Surrogate-model predictions

## BeO (P63mc), Mo migration by the interstitial mechanism, wurtzite, charge +2
estimated HSE06 hybrid DFT results
migration barrier: 2.21 eV

## zinc sulfide (ZnS) (F-43m), diffusion of the N_S-Vac_S complex, zinc-blende, singly positive
ML-estimated r2SCAN meta-GGA results
migration barrier: 1.98 eV